Estimates for ideal, clean interfaces

{"compound": "fcc Pt(110)/cubic CdF₂(110) stack", "method": "ML-r2SCAN+rVV10", "remark": "this method failed a lab check: work of separation", "work of separation [J/m²]": 1.1}
{"compound": "monoclinic CuAl(101̄)/Ruddlesden-Popper Ca₃Ti₂O₇(100) stack", "method": "ML-r2SCAN+rVV10", "remark": "this method failed a lab check: work of separation", "work of separation [J/m²]": 1.5}
{"compound": "bcc Cr(110)/fcc Al(110) stack", "method": "ML-r2SCAN+rVV10", "work of separation [J/m²]": 3.4}
{"compound": "cubic SrMg(110)/tetragonal Hf₃Ge₂(110) stack", "method": "ML-r2SCAN+rVV10", "work of separation [J/m²]": 2.4}